Machine-learning estimates, not calculations

{"compound": "zinc-blende Si0.5Ge0.5", "space_group": "F-43m", "system": "C–Ga complex (C_{i}–Ga_{Ge}), ordered alloy", "method": "estimated HSE06", "E_bind (positive if bound) for n-type limit, EF = Ec [eV]": 0.09}
{"compound": "alpha-quartz O2Si", "system": "Sc–F complex (Sc_{Si}–F_{O})", "method": "estimated HSE06", "E_bind (positive if bound) for F_{O}• + Sc_{Si}× → (F_{O}-Sc_{Si})• [eV]": 1.55}
{"compound": "TeZn", "system": "vacancy–vacancy complex (V_{Zn}–V_{Te})", "method": "ML-estimated HSE06", "E_bind (positive if bound) for neutral defects [eV]": 3.09}
{"compound": "CaF2", "space_group": "Fm-3m", "system": "In migration by the interstitial mechanism, fluorite-type, charge +1", "method": "ML-estimated HSE06", "migration barrier [eV]": 1.15}
{"compound": "beta-N4Si3", "space_group": "P6_3/m", "system": "Se–As complex (Se_{N}–As_{N})", "method": "estimated HSE06", "remark": "shallow levels aren't counted", "(+1/-1) thermodynamic transition level above the valence band edge [eV]": 4.47}
{"compound": "3C-CSi", "system": "Cr–Ag complex (Cr_{i}–Ag_{C})", "method": "ML-predicted HSE06", "E_bind (positive if bound) for neutral defects [eV]": 3.78}
{"compound": "diamond (C)", "system": "O–S complex (O_{i}–S_{C})", "method": "estimated HSE06", "E_bind (positive if bound) for S_{C}•• + O_{i}× → (S_{C}-O_{i})•• [eV]": 0.27}
{"compound": "ferroelectric orthorhombic HfO2", "system": "Ti–Re complex (Ti_{Hf}–Re_{Hf})", "method": "ML-HSE06", "E_bind (positive if bound) for Re_{Hf}••• + Ti_{Hf}× → (Re_{Hf}-Ti_{Hf})••• [eV]": 0.29}
{"compound": "β-Ga2O3", "space_group": "C2/m", "system": "interstitial Li next to interstitial N", "method": "estimated HSE06", "E_bind (positive if bound) for neutral defects [eV]": 2.32}
{"compound": "monoclinic ZrO2", "space_group": "P21/c", "system": "Ge on Zr's site next to interstitial vanadium (V, which isn't a vacancy)", "method": "estimated HSE06", "remark": "shallow levels aren't counted", "(+3/+2) thermodynamic transition level above the valence band edge [eV]": 2.39}
{"compound": "AlAs", "space_group": "F-43m", "system": "Mo migration by the interstitial mechanism, zinc-blende, charge +1", "method": "ML-r²SCAN", "migration barrier [eV]": 1.37}
{"compound": "ordered ferroelectric Hf0.5Zr0.5O2", "system": "interstitial Cu diffusion, singly positive", "method": "estimated HSE06", "migration barrier [eV]": 1.18}
{"compound": "hexagonal BN", "system": "interstitial Pd diffusion, singly positive", "method": "estimated r²SCAN", "migration barrier [eV]": 0.29}
{"compound": "cubic Sc2O3", "space_group": "Ia-3", "system": "interstitial Cu next to interstitial Li", "method": "ML-predicted HSE06", "remark": "shallow levels aren't counted", "(+4/+3) thermodynamic transition level above the valence band edge [eV]": 0.26}
{"compound": "InGaZnO4", "space_group": "P2/m", "system": "As migration by the interstitial mechanism, ordered crystalline, charge -1", "method": "estimated HSE06", "migration barrier [eV]": 0.74}
{"compound": "wurtzite BeO", "system": "interstitial W diffusion, doubly positive", "method": "surrogate HSE06", "migration barrier [eV]": 2.12}
{"compound": "GaSb", "space_group": "F-43m", "system": "W migration by the interstitial mechanism, zinc-blende, charge +2", "method": "surrogate r²SCAN", "migration barrier [eV]": 1.18}
{"compound": "hexagonal La2O3", "space_group": "P-3m1", "system": "Cl–Hf complex (Cl_{i}–Hf_{La})", "method": "ML-estimated HSE06", "remark": "shallow levels aren't counted", "(+3/+2) thermodynamic transition level above the valence band edge [eV]": 0.26}
{"compound": "molybdenite (MoS2)", "space_group": "P6_3/mmc", "system": "N–Ta complex (N_{i}–Ta_{Mo})", "method": "ML-HSE06", "E_bind (positive if bound) for Ta_{Mo}′ + N_{i}× → (Ta_{Mo}-N_{i})′ [eV]": 0.21}
{"compound": "sapphire (Al2O3)", "system": "Sr–Si complex (Sr_{Al}–Si_{Al})", "method": "ML-predicted HSE06", "E_bind (positive if bound) for Si_{Al}• + Sr_{Al}′ → (Si_{Al}-Sr_{Al})× [eV]": 0.67}
{"compound": "WSe2", "space_group": "P63/mmc", "system": "Mo migration by the interstitial mechanism, bulk 2H, charge +2", "method": "estimated HSE06", "migration barrier [eV]": 1.4}
{"compound": "rutile O2Sn", "space_group": "P4_2/mnm", "system": "H–Li complex (H_{i}–Li_{Sn})", "method": "ML-predicted HSE06", "remark": "shallow levels aren't counted", "(+1/0) thermodynamic transition level above the valence band edge [eV]": 0.52}
{"compound": "alpha-quartz GeO2", "space_group": "P3121", "system": "S on O's site next to Sc on Ge's site", "method": "estimated HSE06", "E_bind (positive if bound) for S_{O}•• + Sc_{Ge}• → (S_{O}-Sc_{Ge})••• [eV]": 3.18}
{"compound": "anatase O2Ti", "space_group": "I4_1/amd", "system": "Mn–Sn complex (Mn_{i}–Sn_{Ti})", "method": "estimated HSE06", "remark": "shallow levels aren't counted", "(+4/+3) thermodynamic transition level above the valence band edge [eV]": 1.69}
{"compound": "Si", "system": "vanadium in an interstitial position paired with O in an interstitial position", "method": "ML-predicted HSE06", "E_bind (positive if bound) for O_{i}× + vanadium_{i}•• → (O_{i}-vanadium_{i})•• [eV]": 0.58}
{"compound": "AsGa", "system": "In–F complex (In_{Ga}–F_{As})", "method": "ML-predicted HSE06", "E_bind (positive if bound) for F_{As}× + In_{Ga}× → (F_{As}-In_{Ga})× [eV]": 0.62}
{"compound": "GaN", "system": "C–S complex (C_{i}–S_{N})", "method": "ML-HSE06", "E_bind (positive if bound) for EF = Ev + Eg/2 [eV]": -0.48}
{"compound": "zinc-blende AsB", "system": "vacancy-assisted diffusion of substitutional Ta on B sites, triply negative", "method": "ML-estimated r²SCAN", "migration barrier [eV]": 3.68}
{"compound": "SeZn", "system": "interstitial W diffusion, triply positive", "method": "ML-predicted r²SCAN", "migration barrier [eV]": 1.31}
{"compound": "HfSiO4", "space_group": "I41/amd", "system": "Br on O's site next to Y on Hf's site", "method": "ML-HSE06", "E_bind (positive if bound) for neutral defects [eV]": 6.36}
{"compound": "CuAu-I ordered In0.5Ga0.5As", "space_group": "P-4m2", "system": "vacancy–F complex (V_{As}–F_{As}), ordered alloy", "method": "surrogate HSE06", "E_bind (positive if bound) for neutral defects [eV]": 0.53}
{"compound": "SrTiO3", "space_group": "I4/mcm", "system": "Cl migration by the vacancy mechanism, tetragonal, on O's site, paired with a vacancy of O, charge +1", "method": "surrogate HSE06", "migration barrier [eV]": 2.2}